Estimates for ideal, clean interfaces

ML-estimated r2SCAN+rVV10 gives the Ta2N(10-10)/TaSe3(001) interface a work of separation per unit area of 2.15 J/m2. ML-estimated r2SCAN+rVV10 predicts that the PrH2(111)/V3Sn(100) interface has a work of separation per unit area of 2.13 J/m2. ML-estimated r2SCAN+rVV10 predicts that the Mg2NF(001)/PbZrO3(001) interface has a work of separation per unit area of 2.59 J/m2. ML-estimated r2SCAN+rVV10 predicts that the Pd(100)/YCu5(10-10) interface has a work of separation per unit area of 4.19 J/m2. ML-estimated r2SCAN+rVV10 predicts that the LaZn5(0001)/SrHg(111) interface has a work of separation per unit area of 2.04 J/m2. ML-estimated r2SCAN+rVV10 gives the Mo(111)/Li2S(110) interface (remark: this method failed a lab check: work of separation) a work of separation per unit area of 1.49 J/m2. ML-estimated r2SCAN+rVV10 gives Pm-3m YMg(100) on Pnma Bi2S3(100) (remark: this method failed a lab check: work of separation) a work of separation per unit area of 3.62 J/m2. ML-estimated r2SCAN+rVV10 predicts that the Na2S(110)/cubic CsPbBr3(110) interface has a work of separation per unit area of 0.47 J/m2. ML-estimated r2SCAN+rVV10 gives the Pd2B(010)/CaPtF6(01-12) interface (remark: this method failed a lab check: work of separation) a work of separation per unit area of 0.84 J/m2. ML-estimated r2SCAN+rVV10 gives the MgGeAs2(110)/MgGeP2(110) interface a work of separation per unit area of 1.59 J/m2. ML-estimated r2SCAN+rVV10 gives CuAu(101) on Li2O(110) (antifluorite structure) (remark: this method failed a lab check: a work of adhesion's change between two substrates) an interface separation energy of 1.17 J/m2. ML-estimated r2SCAN+rVV10 predicts that the Ti2GaC(0001)/Mg2Sn(111) interface (remark: this method failed a lab check: work of separation) has a work of separation per unit area of 2.27 J/m2. ML-estimated r2SCAN+rVV10 predicts that Pm-3m NbO(100) on Fd-3m Ti2C(100) has a work of separation per unit area of 5.29 J/m2. ML-estimated r2SCAN+rVV10 gives the BiCuS2(001)/Li3N(10-10) interface a work of separation per unit area of 0.75 J/m2. ML-estimated r2SCAN+rVV10 gives I4/m Ba2CaWO6(112) on Pm-3m Ca3PN(110) a work of separation per unit area of 1 J/m2. ML-estimated r2SCAN+rVV10 predicts that the Hf2Si(211)/RuAl(110) interface has a work of separation per unit area of 4.38 J/m2. ML-estimated r2SCAN+rVV10 predicts that the RbAlF4(001)/BaHBr(001) interface has a work of separation per unit area of 0.08 J/m2. ML-estimated r2SCAN+rVV10 gives the Cr3C(011)/ZrSi(010) interface a work of separation per unit area of 4.07 J/m2. ML-estimated r2SCAN+rVV10 predicts that the ZnGa2O4(110)/GdAlO3(100) interface has a work of separation per unit area of 1.82 J/m2. ML-estimated r2SCAN+rVV10 predicts that P-3m1 PtSe2(0001) on P63/mmc ScAl3C3(0001) (remark: this method failed a lab check: work of separation) has a work of separation per unit area of 1.36 J/m2. ML-estimated r2SCAN+rVV10 gives the OsAl2(001)/TaON(11-1) interface a work of separation per unit area of 2.24 J/m2. ML-estimated r2SCAN+rVV10 gives the Hf2Si(001)/Ba2Nb5O9(001) interface a work of separation per unit area of 2.93 J/m2. ML-estimated r2SCAN+rVV10 predicts that Zr(0001)/OsB2(210) (remark: this method has passed no lab check, and failed one on pairs that react) has an interface separation energy of 4.73 J/m2. ML-estimated r2SCAN+rVV10 predicts that I41md NbAs(101) on P-3m1 Co2AlSi2(0001) has a work of separation per unit area of 2.28 J/m2.